Approximate values: calculated results with some random noise added.

For reference, the approximate r2SCAN+rVV10 with HSE06 band edges electron barrier for Fm-3m VH2(111) on top of Fm-3m BaF2(111) (remark: this method failed a lab check: a barrier's change between two metals on one substrate) is 2.78 eV.
Entry for As substituting for Ge or Si at the Si0.75Ge0.25/Si(110) heterointerface (1.19 x 10^14 cm^-2) (remark: the alloy is an ordered stand-in): approximate r²SCAN segregation energy (from the interior of Si0.75Ge0.25) = 0.12 eV.
Q: What is the approximate r2SCAN with HSE06 band edges hole barrier for PdSi on Si(111), with interfacial Y (remark: this method failed its lab check)? A: about 1.21 eV.
The approximate HSE data give the binding energy (positive if they attract) (between neutral defects) for Mg on B's site next to interstitial H in h-BN (P63/mmc) as about 5.1 eV.
The approximate HSE06 + SOC value of the shift of the electron barrier for a-Co0.50Si0.50/Si interface model 2 with Sn_Si in plane 3 (site 3, 4 Si in the first shell) is about 0.1 eV.
Entry for P migration by the interstitial mechanism in SnO2 (P42/mnm, rutile, charge +3) (remark: At the lowest form or the saddle a carrier is only weakly bound, and spreads over much of the supercell): approximate r²SCAN migration barrier (along [0 0 1]) = about 1.45 eV.
Within the approximate r²SCAN approximation, the free energy of segregation to grain boundaries for Re in Cu at 650 K takes the value 0.0 eV.
In the approximate r2SCAN+rVV10 with HSE06 band edges description of Pca21 ZrO2(210) on P63mc GaN(11-20), the valence offset (film less substrate) is -1.8 eV.
For tellurium replacing germanium or silicon at the interface of Si0.5Ge0.5 grown on (001)-oriented germanium (0.78 x 10^14 cm^-2) (remark: the alloy is an ordered stand-in), the segregation energy (from the interior of Si0.5Ge0.5) at the approximate r²SCAN level of theory is about 0.11 eV.
Approximate r²SCAN energy relative to the main interface site (in place of Ga, in the first atomic layer of GaAs) for Cd substituting for Ga or In at the In0.25Ga0.75As/GaAs(001) interface (1.56 x 10^14 cm^-2): 0.20 eV.
For Al on Si's site next to Sb on Si's site in diamond cubic Si (Fd-3m), the binding energy (positive if they attract) (Fermi level at mid-gap) at the approximate HSE level of theory is 0.7 eV.
According to approximate r2SCAN+rVV10 with HSE06 band edges, the conduction offset (film less substrate) for the I41/amd HfSiO4(110)/P42/mnm MnF2(101) heterojunction equals about 1.8 eV.
